Machine-learning estimates for materials that may not exist (not calculations).

Calculations on Cd3Hg6C8O3 (P21) with ML-DFT-HSE06 yield a predicted band-gap energy of 0.51 eV. Calculations on interstitial K in KSbF6 (R-3) (in the growth that favours it most) with ML-r2SCAN with HSE06 band edges (remark: further charges may be stable) yield an energy of defect formation with the Fermi level at the gap centre of -0.50 eV. Calculations on scandium cobalt arsenide (Sc<sub>2</sub>CoAs<sub>2</sub>) (P6<sub>3</sub>/mmc) with ML-PBEsol + SOC yield an electrical resistivity at 300 K of 65 micro-ohm cm. Calculations on the (100) surface of Sb2S3 (C2/m) with ML-DFT-r2SCAN yield a VBM depth below vacuum of 5.72 eV. Calculations on a-Si–Ta–O (22.9 at.% Si, 8.9 at.% Ta and 68.2 at.% O) with ML-DFT-r2SCAN (remark: a learned potential made the glass) yield a per-atom formation energy of -2.92 eV per atom. Calculations on rubidium lithium hafnium telluride (RbLiHfTe<sub>3</sub>) (P2<sub>1</sub>/m) with ML-r2SCAN+rVV10 yield a predicted band-gap energy of 0.80 eV. With an ML model of the study of adsorption in HSE06+D4 (starting from r2SCAN's structures), we obtain for the (21-30) surface of CsTa14Si14N35 (P-6) an adsorption energy E<sub>ads</sub> of CH<sub>3</sub> calculated using HSE06 with the D4 dispersion correction of -0.62 eV. Calculations on Y<sub>3</sub>Co<sub>2</sub>Zn<sub>9</sub> intermetallic (Pm) with ML-DFT-r2SCAN yield a B<sub>0</sub> of 85 GPa. Calculations on fergusonite thulium niobate with ML-DD-r2SCANH with spin-orbit coupling (remark: 4f levels left out) yield a predicted band-gap energy of 6.04 eV. With ML-r2SCAN+U and HSE06, we obtain for sodium tetrachloromercurate (Pnma) a high-frequency relative permittivity of 2.67. Calculations on ordered K<sub>1.8</sub>Na<sub>0.2</sub>BeTe (I-4) with ML-r2SCAN+rVV10 yield a predicted band-gap energy of 1.75 eV. With ML-r2SCAN+U on a learned potential's paths, we obtain for vacancy-mediated strontium self-diffusion in Sr<sub>6</sub>ScY(BO<sub>3</sub>)<sub>6</sub> (R-3) (ion charge: 2, path: the easiest) a migration energy ΔE<sub>m</sub> of 1.67 eV. With ML-DFT-HSE06, we obtain for the (101) surface of YGaAlN3 (Cc) (from the bulk band edges) a VBM depth below vacuum of 4.90 eV. Calculations on Rb<sub>2</sub>Mn<sub>3</sub>Cd<sub>6</sub>Ge<sub>3</sub>Te<sub>16</sub> (Cm) with ML-r2SCAN and r2SCAN+rVV10 yield a high-frequency relative permittivity of 7.71. With ML-r2SCAN+rVV10, we obtain for a-Si–B–O–N (24.4 at.% Si, 14.4 at.% B, 42.8 at.% O and 18.4 at.% N) (remark: a learned potential made the glass) a density ρ of 2.26 g/cm^3. With ML-r2SCAN+rVV10 with HSE06 band edges, we obtain for the point defect C<sub>O</sub> in barium bismuth oxide (BaBi<sub>2</sub>O<sub>4</sub>) (C2/m) (in the growth that favours it most) (remark: further charges may be stable) an energy of defect formation with the Fermi level at the gap centre of 4.26 eV. Calculations on Ag12ZnGa3 (P4/mmm) with ML-DFT-r2SCAN yield an intraband plasma frequency of 7.61 eV. Calculations on AgMg2GaTe4 (I-42m) (temperature: 300) with ML-r2SCAN+rVV10 yield an average lattice thermal conductivity κ<sub>L</sub> at 300 K without isotope scattering (Boltzmann transport equation, r2SCAN) of 2.71 W/(m·K). With ML-DFT-r2SCAN, we obtain for lanthanum palladium nitride (La<sub>4</sub>Pd<sub>12</sub>N) (Im-3m) a formation enthalpy of -0.80 eV per atom. With ML-r2SCAN+rVV10, we obtain for Cs<sub>4</sub>NiP<sub>2</sub>S<sub>8</sub> (P-1) a m<sub>e</sub>* of 7.5 mₑ. Calculations on Nb<sub>3</sub>Ag<sub>5</sub> intermetallic (P-1) with ML-DFT-PBEsol yield a shear elastic modulus of 43.0 GPa. With ML-r2SCAN+rVV10 with HSE06 band edges, we obtain for a film of P6<sub>3</sub>/mmc Zr(10-10) on Pnma BaBr<sub>2</sub>(001) (remark: this method failed a lab check) a barrier height Φ<sub>Bn</sub> of 1.06 eV. With ML-r2SCAN+rVV10 with HSE06 band edges, we obtain for a Rh(001)/TiO2-terminated BaTiO<sub>3</sub>(001) (cubic perovskite structure) stack a barrier height Φ<sub>Bn</sub> of 0.39 eV. Calculations on the point defect V<sub>O</sub> in lithium lanthanum oxide (LiLaO<sub>2</sub>) (P2<sub>1</sub>/c) with ML-r2SCAN with HSE06 band edges (remark: further charges may be stable) yield a charge-state transition level (+/0) referenced to the VBM of 4.00 eV. Calculations on Al vacancy in In3AlSb4 (P-43m) (in the growth that favours it most) with ML-r2SCAN+rVV10 with HSE06 band edges (remark: further charges may be stable) yield an energy of defect formation with the Fermi level at the gap centre of 2.08 eV. Calculations on the (001) surface of SrAuSn2 (Cmcm) with ML-DFT-r2SCAN yield an E<sub>vac</sub> − E<sub>F</sub> of 3.85 eV. Calculations on a neutral Rh vacancy in Y2RhZn (Amm2) (Rh-rich) with ML-DFT-r2SCAN yield a formation energy E<sub>f</sub> of 2.04 eV. Calculations on a Pm-3m SrTiO<sub>3</sub>(100)/R-3m Sr<sub>2</sub>NBr(10-14) junction with ML-r2SCAN+rVV10 with HSE06 band edges yield a valence-band offset (SrTiO<sub>3</sub> minus Sr<sub>2</sub>NBr) of -1.60 eV. With ML-r2SCAN+rVV10, we obtain for the P2<sub>1</sub>/c MoO<sub>2</sub>(100)/R-3m KSmS<sub>2</sub>(10-14) interface (remark: this method failed a lab check) an interfacial work of separation of 0.83 J/m². Calculations on a-Ge<sub>2</sub>SbSe with ML-r2SCAN+rVV10 (remark: a learned potential made the glass) yield a density ρ of 5.33 g/cm^3. With ML-r2SCAN+rVV10, we obtain for GeS<sub>2</sub> in bilayer form (remark: this method failed a lab check) a work of adhesion of 0.243 J/m². With ML-DFT-PBEsol, we obtain for CeCuCd (P-62m) an electrical resistivity at 300 K of 66 micro-ohm cm.